Machine-learning estimates, not calculations

Task: estimate the ML-estimated r²SCAN+rVV10 result for Os(0001) on V2C(111) (ζ-Fe2N structure) (remark: this method has passed no lab check, and failed one on pairs that react).
Answer: work of separation 4.76 J/m²

Q: What does ML-estimated r²SCAN+rVV10 give for cubic Pd3Sn(110) deposited on rutile ruthenium dioxide (100)?
A: The work of separation is 1.82 J/m².

Q: What does ML-estimated r²SCAN+rVV10 give for Cmmm BiTi8O7(010) on Pmmn RuB2(001)?
A: The work of separation is 2.92 J/m².

Task: estimate the ML-estimated r²SCAN+rVV10 result for hexagonal ruthenium(10-10) deposited on hexagonal thulium(0001).
Answer: work of separation 4.71 J/m²

Q: What does ML-estimated r²SCAN+rVV10 give for cubic SrTl(110) deposited on trigonal Ce2N2Se(01-11) (remark: this method failed a lab check: work of separation)?
A: The work of separation is 1.1 J/m².

Q: What does ML-estimated r²SCAN+rVV10 give for tetragonal Ba4Sb2O(101) deposited on tetragonal cadmium diarsenide (100)?
A: The work of separation is 1.03 J/m².

Task: estimate the ML-estimated r²SCAN+rVV10 result for Pnma SrSnO3(001) on Pnma LaRhO3(001).
Answer: work of separation 3.18 J/m²

Q: What does ML-estimated r²SCAN+rVV10 give for antifluorite sodium oxide (111) deposited on rhombohedral RbSmS2(11-20)?
A: The work of separation is 0.55 J/m².

Task: estimate the ML-estimated r²SCAN+rVV10 result for CoAl(110) on YAlO3(010) (orthorhombic perovskite structure) (remark: this method failed a lab check: a work of adhesion's change between two substrates).
Answer: work of separation 1.96 J/m²

Task: estimate the ML-estimated r²SCAN+rVV10 result for P-6m2 MoC(10-10) on I4/mmm K2MgH4(001) (remark: this method failed a lab check: work of separation).
Answer: work of separation 0.67 J/m²

Q: What does ML-estimated r²SCAN+rVV10 give for Pm-3m PbTiO3(100) on F-43m InAs(100)?
A: The work of separation is 0.89 J/m².

Task: estimate the ML-estimated r²SCAN+rVV10 result for C2/m Sr2Ru3O10(100) on R-3m CsICl2(01-12) (remark: this method failed a lab check: work of separation).
Answer: work of separation 0.35 J/m²

Task: estimate the ML-estimated r²SCAN+rVV10 result for Pm-3m TiRu(110) on I4/mmm MoSi2(101).
Answer: work of separation 4.69 J/m²

Q: What does ML-estimated r²SCAN+rVV10 give for cubic gallium phosphide (100) deposited on rhombohedral bismuth triiodide (0001)?
A: The work of separation is 0.33 J/m².

Task: estimate the ML-estimated r²SCAN+rVV10 result for rutile iridium oxide (100) deposited on tetragonal HgCdTe2(112) [zincblende (110)] (remark: this method failed a lab check: work of separation).
Answer: work of separation 1.18 J/m²

Q: What does ML-estimated r²SCAN+rVV10 give for Fm-3m ScS(100) on Cmc21 Cs2Se3(010) (remark: this method failed a lab check: work of separation)?
A: The work of separation is 0.71 J/m².